formula	space group	case	method	remark	result
In<sub>2</sub>Ba<sub>3</sub>Ge<sub>4</sub>O<sub>14</sub>	P321	-	ML-r²SCAN	-	total (electronic + ionic) dielectric constant 10
amorphous Co<sub>70</sub>B<sub>25</sub>N<sub>5</sub>	-	-	ML-r²SCAN	a learned potential made the glass	formation energy per atom (E<sub>form</sub>) 0.0 eV atom⁻¹
Cs2NaNbOF5	I4mm	-	ML-r²SCAN	-	E<sub>form</sub> -3.1 eV atom⁻¹
AlLiBPN<sub>4</sub>	I-4	N vacancy (VN)	ML-DD-RSH-CAM	further charges may be stable	ε(+1/0) − E<sub>v</sub> 4.1 eV